Properties predicted by machine learning for real and hypothetical materials

junction between BiYO₃ and KTaO₃ grown on Ba₀.₅Pb₀.₅HfO₃(001); an ML model of a dielectric-dependent hybrid + spin-orbit coupling (remark: this method failed a lab check); valence band offset (first layer relative to the second layer) 0.69 eV
cubic ZrO₂(111)/cubic SnTe(111) interface; ML-r2SCAN+rVV10 with HSE06 band edges; valence band offset (film relative to the substrate) -4.26 eV